# A fitted model's guesses for possibly hypothetical materials (not first-principles results)

At the ML-r2SCAN+rVV10 level, AuTeI [P21/c] (remark: without LO-TO splitting) shows a top zone-centre optical mode of 194 cm^-1. At the ML-DFT-HSE06 level, WRh7Pt7SnGaZn7 [No. 99] shows an estimated band gap of 0.00 eV.